Sb(0001) on ZnGa2O4(001) (spinel structure) by ML-r2SCAN+rVV10 with HSE06 band edges → electron Schottky barrier 1.25 eV
Pt3Sn(111) on SnO(001) (litharge structure) by ML-r2SCAN+rVV10 with HSE06 band edges → electron Schottky barrier -0.18 eV
Pt3Sn(111) on NaCl(001) (rock salt structure) by ML-r2SCAN+rVV10 with HSE06 band edges → electron Schottky barrier 3.58 eV
Ca-terminated orthorhombic perovskite-structured CaZrO3(010) with a Rh(001) overlayer by ML-r2SCAN+rVV10 with HSE06 band edges → electron Schottky barrier 2.33 eV
orthorhombic perovskite-structured LaInO3(001) with a Cu3Au(111) overlayer by ML-r2SCAN+rVV10 with HSE06 band edges → electron Schottky barrier 1.77 eV
antifluorite-structured Li2O(111) with a V(110) overlayer by ML-r2SCAN+rVV10 with HSE06 band edges → electron Schottky barrier 3.84 eV
scheelite-structured PbWO4(101) with a CuAu(101) overlayer by ML-r2SCAN+rVV10 with HSE06 band edges → electron Schottky barrier 2.18 eV
rutile-structured SnO2(101) with a Re(0001) overlayer by ML-r2SCAN+rVV10 with HSE06 band edges → electron Schottky barrier -0.03 eV
orthorhombic perovskite-structured CaSnO3(001) with a TiN(001) overlayer by ML-r2SCAN+rVV10 with HSE06 band edges → electron Schottky barrier 0.24 eV
Ag(111) on Sc2O3(110) (bixbyite structure) by ML-r2SCAN+rVV10 with HSE06 band edges → electron Schottky barrier 2.60 eV
orthorhombic perovskite-structured NaTaO3(001) with a Na(110) overlayer by ML-r2SCAN+rVV10 with HSE06 band edges → electron Schottky barrier -0.21 eV
scheelite-structured CaWO4(112) with a Ta(110) overlayer by ML-r2SCAN+rVV10 with HSE06 band edges → electron Schottky barrier 1.12 eV
TiAl(101) on C(110) (diamond structure) by ML-r2SCAN+rVV10 with HSE06 band edges → electron Schottky barrier 4.19 eV
Bi(0001) on LaGaO3(120) (orthorhombic perovskite structure) by ML-r2SCAN+rVV10 with HSE06 band edges → electron Schottky barrier 2.37 eV
C(001) (diamond type) with an Ir(001) overlayer by ML-r2SCAN+rVV10 with HSE06 band edges → electron Schottky barrier 4.47 eV
orthorhombic perovskite-structured SrHfO3(001) with an Al(001) overlayer by ML-r2SCAN+rVV10 with HSE06 band edges → electron Schottky barrier 1.30 eV
Na(110) on CaWO4(001) (scheelite structure) by ML-r2SCAN+rVV10 with HSE06 band edges → electron Schottky barrier 0.43 eV
β-NaFeO2-structured LiGaO2(010) with an Au(001) overlayer by ML-r2SCAN+rVV10 with HSE06 band edges → electron Schottky barrier 2.20 eV
CuAu(101) on Mg2SiO4(100) (olivine structure) by ML-r2SCAN+rVV10 with HSE06 band edges → electron Schottky barrier 3.82 eV
ZrO2-terminated cubic perovskite-structured BaZrO3(001) with a Ni(001) overlayer by ML-r2SCAN+rVV10 with HSE06 band edges → electron Schottky barrier 1.73 eV
HfO2(110) (polar orthorhombic hafnia type) with a Cd(0001) overlayer by ML-r2SCAN+rVV10 with HSE06 band edges → electron Schottky barrier 2.49 eV
GeO2(110) (rutile type) with an Os(0001) overlayer by ML-r2SCAN+rVV10 with HSE06 band edges → electron Schottky barrier 1.15 eV
shcherbinaite-structured V2O5(001) with a CuZn(110) overlayer by ML-r2SCAN+rVV10 with HSE06 band edges → electron Schottky barrier 0.48 eV
CuPd(110) on WO3(001) (monoclinic tungsten trioxide structure) by ML-r2SCAN+rVV10 with HSE06 band edges → electron Schottky barrier 0.31 eV